compound & symmetry & theory & r2SCAN-calculated gap in the absence of spin-orbit effects [eV] \\
\hline
Ag$_2$Cl$_3$F$_9$Sb$_2$ & P-4c2, #116 & ML-r²SCAN & 2.1 \\
Br$_6$HgNpTl$_2$ & R3, #146 & ML-r²SCAN & 1.4 \\
Br$_8$CsIn$_2$K & I-4m2, #119 & ML-r²SCAN & 3.6 \\
BeSe$_2$Zn & Pna2$_1$, #33 & ML-r²SCAN & 3.2 \\
Cl$_8$Mg$_3$O$_{24}$S$_8$Zn & P-3, #147 & ML-r²SCAN & 5.1 \\
Re2O4Cl5 & P1 & ML-r²SCAN & 1.5 \\
Se$_3$TeTh$_2$ & Pmn2$_1$, #31 & ML-r²SCAN & 0.8 \\
C$_{22}$H$_{26}$Cl$_2$As$_6$Pd & P-1, #2 & ML-r²SCAN & 2.2 \\
Ca$_5$Ga$_4$Ge$_2$O$_{15}$ & R-3, #148 & ML-r²SCAN & 3.7 \\
Ag$_9$F$_{14}$O$_2$ & P1, #1 & ML-r²SCAN & 0.4 \\
Al$_4$Ba$_5$S$_7$Te$_4$ & Imm2, #44 & ML-r²SCAN & 2.4 \\
MoO$_9$TlY$_3$ & P6$_3$, #173 & ML-r²SCAN & 2.6 \\